Learned estimates of DFT results for known or invented materials

When a Ge$_{1-x}$Sn$_x$ (x = 0.125)/Si$_{1-x}$Ge$_x$ (x = 0.8125) heterostructure, coherently strained to (110)-oriented Ge is calculated with ML-HSE06 with spin–orbit coupling (remark: this method failed a lab check), the valence band offset (Ge$_{0.875}$Sn$_{0.125}$ relative to Si$_{0.1875}$Ge$_{0.8125}$) is 0.40 eV.

When the (01-11) surface of Li2Sr2Sn2Te5 (P-3m1) is calculated with ML-r²SCAN+rVV10, the ionization potential (IP) is 4.27 eV.

When a-Zr–Si–La–Hf–O (13.4 at.% Zr, 12 at.% Si, 6.2 at.% La, 2.7 at.% Hf and 65.6 at.% O) is calculated with ML-r²SCAN+rVV10 (remark: a learned potential made the glass), the mass density ρ$_m$ is 4.91 g/cm^3.

When a SrZrO$_3$/La$_x$Bi$_{1-x}$InO$_3$ (x = 0.5) heterostructure, coherently strained to (001)-oriented LaInO$_3$ is calculated with an ML model of a dielectric-dependent hybrid with spin–orbit coupling (remark: this method failed a lab check), the valence band offset (SrZrO$_3$ relative to La$_{0.5}$Bi$_{0.5}$InO$_3$) is -1.08 eV.

When the MoRh$_3$/CdSe (000$\bar{1}$) contact is calculated with ML-DFT-r2SCAN, the interfacial energy is 1.07 J m⁻².

When AlLu on an a-ZrO$_2$ substrate is calculated with ML-DFT-r2SCAN (remark: a learned potential made the glass; this method failed a lab check), the effective workfunction Φ$_{eff}$ is 3.61 eV.

When an In$_x$Ga$_{1-x}$N (x = 0.125)/Mg$_x$Zn$_{1-x}$O (x = 0.125) heterostructure, coherently strained to (0001)-oriented AlN is calculated with ML-HSE06 with spin–orbit coupling (remark: this method failed a lab check), the conduction band offset (Mg$_{0.125}$Zn$_{0.875}$O relative to In$_{0.125}$Ga$_{0.875}$N) is 0.17 eV.

We ran ML-r²SCAN with hybrid band edges on WS$_2$ monolayer covered by a-Hf$_{0.8}$Si$_{0.2}$O$_2$ (remark: a learned potential made the glass; this method failed a lab check) and found that its conduction band offset (Hf$_{0.8}$Si$_{0.2}$O$_2$ relative to WS$_2$) is 1.95 eV.

We ran ML-DFT-r2SCAN on amorphous Si71Al21Y8 oxide (remark: a learned potential made the glass) and found that its per-atom formation energy is -3.01 eV atom⁻¹.

When a MgS/Zn$_{0.375}$Mg$_{0.625}$S$_{0.5625}$Te$_{0.4375}$ heterostructure, coherently strained to (001)-oriented Si$_{0.25}$Ge$_{0.75}$ is calculated with ML-HSE06 with spin–orbit coupling (remark: this method failed a lab check), the conduction band offset (Zn$_{0.375}$Mg$_{0.625}$S$_{0.5625}$Te$_{0.4375}$ relative to MgS) is -0.07 eV.

We ran ML-r²SCAN+rVV10 with HSE06 band edges on F-43m AlP(100) on P42/nmc HfO2(100) and found that its valence band offset (AlP relative to HfO$_2$) is 3.39 eV.

When the (011) surface of Sr5Ca (Amm2) is calculated with ML-DFT-r2SCAN, the hydrogen adsorption energy calculated with the r²SCAN functional is -0.84 eV.

We ran ML-HSE06 with spin–orbit coupling on an Al$_{0.5}$Ga$_{0.5}$As$_{0.0625}$P$_{0.9375}$/In$_{0.0625}$Al$_{0.5625}$Ga$_{0.375}$As$_{0.875}$P$_{0.125}$ heterostructure, coherently strained to (001)-oriented GaAs (remark: this method failed a lab check) and found that its conduction band offset (In$_{0.0625}$Al$_{0.5625}$Ga$_{0.375}$As$_{0.875}$P$_{0.125}$ relative to Al$_{0.5}$Ga$_{0.5}$As$_{0.0625}$P$_{0.9375}$) is 0.37 eV.

We ran ML-HSE06 with spin-orbit coupling where it matters, averaged at 300 K, over all directions on CsScTeSe (P$\bar{3}$m1) and found that its average effective mass of holes with the HSE06 hybrid functional is 0.47 m₀.

When O8H4Cu3N7 (C2/c) is calculated with ML-r²SCAN+rVV10, the electron band mass is 8.9 m₀.

We ran ML-DFT-r2SCAN on a dilute Ge solute in Ru (P63/mmc) and found that its heat of solution ΔH$_{sol}$ from the pure element is 0.22 eV.

When LuZrBiP (I$\bar{4}$) is calculated with ML-DFT-r2SCAN, the predicted E$_{gap}$ is 0.00 eV.

We ran ML-r²SCAN+rVV10 with HSE06 band edges on monolayer PtS2 on Sn(101) (remark: this method failed a lab check) and found that its φ$_{Bn}$ is 0.78 eV.

When Pa$_2$Ni$_9$O (Immm) is calculated with ML-DFT-r2SCAN, the formation energy from the elements is -0.59 eV atom⁻¹.

When In0.4375Ga0.5625P/GaSb on InP(001) is calculated with ML-HSE06 with spin–orbit coupling (remark: this method failed a lab check), the conduction band offset (GaSb relative to In$_{0.4375}$Ga$_{0.5625}$P) is 0.40 eV.

When a-GeTeSe (atomic ratio Ge:Te:Se = 34:19:47) is calculated with an ML model of a learned potential, the ρ$_{mass}$ is 4.46 g/cm^3.

We ran ML-RPBE on Hf$_3$MoC$_4$(01$\bar{1}$8) (R$\bar{3}$m) and found that its RPBE-calculated nitrogen adsorption energy ΔE_N* is -0.16 eV.

We ran ML-r²SCAN with HSE06 band edges on the Ru$_2$Si/AlN (0001) contact (remark: this method failed a lab check) and found that its φ$_{Bn}$ is 2.56 eV.

We ran ML-DFT-r2SCAN on CrRh$_2$Al$_8$ (Immm) and found that its modulus of rigidity is 86 GPa.